triclinic Cu2WO4 in P-1, no. 2, Tm(W)
functional: ML-r²SCAN with HSE06 band edges
remark: further charges may be stable; 4f levels left out
(0/1-) charge transition level above the VBM: 0.7 eV